formula, method, remark, Young's modulus [GPa]
amorphous Fe55Si31La14 oxide, ML-r2SCAN+rVV10, a learned potential made the glass, 79
"amorphous Ni-W-N-Si (31 at.% W, 19 at.% N and 10 at.% Si, balance Ni)", ML-r²SCAN, a learned potential made the glass; the modulus is about 15% above a fully relaxed glass's, 172
amorphous Sb37Ge21As11Te31, ML-r2SCAN+rVV10, a learned potential made the glass, 29.3
amorphous Fe29Ni50Si15Ga6, ML-r²SCAN, a learned potential made the glass; the modulus is about 15% above a fully relaxed glass's, 132
amorphous P50Hf41Zr9 oxide, ML-r2SCAN+rVV10, a learned potential made the glass, 76
amorphous silicon aluminum calcium oxide (Si0.67Al0.23Ca0.1O1.785), ML-r2SCAN+rVV10, a learned potential made the glass, 73
amorphous Al9H (ρ = 2.167 g/cm³), ML-r2SCAN+rVV10, a learned potential made the glass, 90
amorphous tantalum titanium silicon niobium oxide (Ta0.42Ti0.29Si0.17Nb0.12O2.27), ML-r2SCAN+rVV10, a learned potential made the glass, 87
amorphous hafnium tantalum phosphorus oxide (Hf0.43Ta0.29P0.28O2.285), ML-r2SCAN+rVV10, a learned potential made the glass, 87
amorphous titanium silicon boron oxide (Ti0.34Si0.35B0.31O1.845), ML-r2SCAN+rVV10, a learned potential made the glass, 57
amorphous hafnium niobium phosphorus yttrium oxide (Hf0.43Nb0.27P0.26Y0.04O2.245), ML-r2SCAN+rVV10, a learned potential made the glass, 84
"amorphous Te-Ag-Se (12 at.% Ag and 6 at.% Se, balance Te)", ML-r2SCAN+rVV10, a learned potential made the glass, 24.6
"amorphous Si0.87N0.13:H (23 at.% H, ρ = 2.381 g/cm³)", ML-r2SCAN+rVV10, a learned potential made the glass, 109
amorphous In59Se20Te21, ML-r2SCAN+rVV10, a learned potential made the glass, 34.3
amorphous Zr/Te-doped HfO2 (16 cation % Zr and 7 cation % Te), ML-r2SCAN+rVV10, a learned potential made the glass, 138
"amorphous Ga-Ge-As (36 at.% Ge and 18 at.% As, balance Ga)", ML-r2SCAN+rVV10, a learned potential made the glass, 74